Rough figures, taken from calculations and perturbed at random

Crystal & Space group & System & Theory & Result \\
\hline
monoclinic HfO2 & - & La_Hf-Sn_Hf complex & approximate HSE06 & complex binding energy for total charge 0 0.25 eV \\
α-Al2O3 & R-3c & Y_Al substitutional defect in the first coordination shell of a single La atom replacing Al & approximate HSE06 & binding energy (positive if they attract) (La_Al(0) + Y_Al(0) → La_Al–Y_Al(0)) 0.22 eV \\